Learned estimates of DFT results

ML-r2SCAN+rVV10 with HSE06 band edges run on Ti(10-11) [P63/mmc] on CaCO3(10-14) [R-3c] (remark: this method failed a lab check) finished: n-type Schottky barrier height = 2.10 eV
ML-r2SCAN+rVV10 with HSE06 band edges run on PtCoO2(01-12) [R-3m] on CdAs2O6(10-12) [P-31m] (remark: this method failed a lab check) finished: n-type Schottky barrier height = 0.81 eV
ML-r2SCAN+rVV10 with HSE06 band edges run on Ti3Al(10-10) [P63/mmc] on ZnS(0001)A [P63mc] [4H polytype] (remark: this method failed a lab check) finished: n-type Schottky barrier height = 1.31 eV
ML-r2SCAN+rVV10 with HSE06 band edges run on NbB2(10-11) [P6/mmm] on KPrS2(10-14) [R-3m], lattice match 2 (remark: this method failed a lab check; 4f levels left out) finished: n-type Schottky barrier height = 0.78 eV
ML-r2SCAN+rVV10 with HSE06 band edges run on P-3m1 HfTe2(0001) on Fd-3m Ge(111) (remark: this method failed a lab check) finished: n-type Schottky barrier height = 0.60 eV
ML-r2SCAN+rVV10 with HSE06 band edges run on Pmmn TaNi3(010) on P63mc CdSe(10-10) (remark: this method failed a lab check) finished: n-type Schottky barrier height = 0.01 eV
ML-r2SCAN+rVV10 with HSE06 band edges run on Al(100) [Fm-3m] on Ge2Sb2Te5(0001) [P-3m1], lattice match 2 (remark: this method failed a lab check) finished: n-type Schottky barrier height = 0.01 eV
ML-r2SCAN+rVV10 with HSE06 band edges run on Mo2N(101) [I41/amd] on GaP(110) [F-43m] (remark: this method failed a lab check) finished: n-type Schottky barrier height = 1.31 eV
ML-r2SCAN+rVV10 with HSE06 band edges run on P-3m1 Zr5Te6(10-11) on Cmc21 Si2N2O(010) (remark: this method failed a lab check) finished: n-type Schottky barrier height = 3.99 eV
ML-r2SCAN+rVV10 with HSE06 band edges run on WB2(0001) [P63/mmc] on AlSb(110) [F-43m] (remark: this method failed a lab check) finished: n-type Schottky barrier height = 0.82 eV
ML-r2SCAN+rVV10 with HSE06 band edges run on Fm-3m Co(111) on P63mc AlN(10-10) (remark: this method failed a lab check) finished: n-type Schottky barrier height = 3.00 eV
ML-r2SCAN+rVV10 with HSE06 band edges run on FePt(001) [P4/mmm] on InAs(110) [F-43m] (remark: this method failed a lab check) finished: n-type Schottky barrier height = -0.45 eV
ML-r2SCAN+rVV10 with HSE06 band edges run on HfSi(001) [Pnma] on ZnSnO3(11-20) [R3c] (remark: this method failed a lab check) finished: n-type Schottky barrier height = -0.24 eV
ML-r2SCAN+rVV10 with HSE06 band edges run on Al(100) [Fm-3m] on Sn2S3(101) [Pnma] (remark: this method failed a lab check) finished: n-type Schottky barrier height = 0.52 eV
ML-r2SCAN+rVV10 with HSE06 band edges run on Na(100) [Im-3m] on LuNiSb(110) [F-43m] (remark: this method failed a lab check) finished: n-type Schottky barrier height = 0.33 eV
ML-r2SCAN+rVV10 with HSE06 band edges run on NbN(10-12) [P-6m2] on Tl2PtCl6(100) [Fm-3m] (remark: this method failed a lab check) finished: n-type Schottky barrier height = 0.53 eV